Rough figures, taken from calculations and perturbed at random

quartz (SiO2) (space group P3221), Sn on Si's site | approximate HSE06 | 0/-1 thermodynamic level below the CBM: 1.55 eV